crystal, space group, case, method, E_f [eV]
Zn4BeS5, I-4, "neutral V(S), S-rich growth conditions", ML-r2SCAN+rVV10, 3.96
CeV2O7, Pa-3, "neutral O vacancy, O-rich", ML-DFT (r2SCAN), 3.47
Sr29Sm2In2O35, P212121, "neutral V(O), O-rich growth conditions", ML-DFT (r2SCAN), 4.81
BaLaPd2As2O2, Pmma, "neutral V(O), O-rich growth conditions", ML-DFT (r2SCAN), 5.00
TiSiPt2, P4/mmm, "neutral Si vacancy, Si-rich", ML-DFT (r2SCAN), 0.28
Ho2MoS3O3, P-1, "neutral V(O), O-rich growth conditions", ML-r2SCAN+rVV10, 4.85
Rb6Ba2Pd, P-3m1, "neutral V(Pd), Pd-rich growth conditions", ML-DFT (r2SCAN), 0.69
PdZnAl, I4mm, "neutral V(Zn), Zn-rich growth conditions", ML-DFT (r2SCAN), 0.46